- film of a-Sm0.7Sn0.3O1.65 on GaN: ML-r2SCAN with hybrid band edges (remark: a learned potential made the glass; this method failed a lab check; 4f levels left out) conduction-edge offset (Sm0.7Sn0.3O1.65 relative to GaN) 0.36 eV
- NbC(100)/ZrNCl monolayer: ML-r2SCAN+rVV10 with HSE06 band edges (remark: this method failed a lab check) electron injection barrier 0.06 eV